Calculated results with some random noise added

approximate HSE06 gives substitutional Ti on the Hf sublattice in HfZrO4 (Pc) (an ordered alloy) a +1/0 charge-state transition energy above the VBM of 0.35 eV.
approximate HSE06 gives the Ge_Al-Zn_Al pair in wurtzite AlN (P63mc) a binding energy (positive if they attract) (Ge_Al(+1) + Zn_Al(-1) → Ge_Al–Zn_Al(0)) of 0.24 eV.
approximate HSE06 predicts that a nearest-neighbor pair of interstitial hydrogen and sulfur on the phosphorus site in zinc-blende GaP (F-43m) has a defect-pair binding energy for S_P(+1) + H_i(-1) → S_P–H_i(0) of 1.14 eV.
approximate HSE06 predicts that As on C's site next to P on C's site in diamond (C) (remark: As_C–P_C(0) has rearranged away from the named sites; the host may rearrange around As_C–P_C(0)) has a transition level above valence band (+2/0) of 2.87 eV.
approximate HSE06 gives a nearest-neighbor pair of niobium on the hafnium site and substitutional nitrogen on the oxygen sublattice in monoclinic HfO2 (P21/c) (remark: the host may rearrange around N_O–Nb_Hf(+4)) a +4/+3 charge-state transition energy above the VBM of 0.83 eV.
approximate HSE06 gives the first-neighbour pair formed by the H interstitial and the N-on-O substitution in hexagonal La2O3 (remark: the host may rearrange around N_O–H_i(+6); N_O–H_i(+6) may not be converged; the host may rearrange around N_O(+5); N_O(+5) may not be converged) a fixed-charge binding energy for N_O(+5) + H_i(+1) → N_O–H_i(+6) of -0.09 eV.
approximate r2SCAN predicts that Sr(Ge) diffusing via V(Ge), q = -6 in GeO2 (rutile) (remark: The guest and the vacancy have formal charges of one sign, so they may repel, and be kept together only by the definition) has a migration barrier (along [1 1 0]) of 2.25 eV.
approximate HSE06 gives the nearest-neighbour configuration of one F atom in an interstitial position and a single B atom replacing Ga in wurtzite GaN (remark: B_Ga–F_i(+1) can rearrange into a lower defect; B_Ga–F_i can rearrange into a lower defect; the host may rearrange around B_Ga–F_i(+1); F_i can rearrange into a lower defect) a binding energy (positive if they attract) (B_Ga(0) + F_i(+1) → B_Ga–F_i(+1)) of 0.96 eV.
approximate HSE06 predicts that fluorine substituting for oxygen paired with an oxygen vacancy in orthorhombic Si2N2O (remark: the host may rearrange around F_O(0)) has a binding energy (positive if they attract) (between neutral defects) of -0.3 eV.
approximate HSE06 gives a vacant C site immediately neighbouring a single S atom replacing C in 4H-SiC (P63mc) a transition level for +1/0 relative to the VBM of 1.91 eV.
approximate HSE06 predicts that Cu on Zn's site next to N on O's site in wurtzite ZnO has a neutral-state association energy of 0.45 eV.
approximate HSE06 predicts that the 1NN complex of Mg at a site normally held by Zn with a vacant Ga site in InGaZnO4 (P2/m) (an ordered alloy) (remark: the host may rearrange around Mg_Zn–v_Ga(0); the host may rearrange around v_Ga(0); v_Ga can rearrange into a lower defect) has a binding energy associated with Mg_Zn(0) + v_Ga(0) → Mg_Zn–v_Ga(0) of 0.12 eV.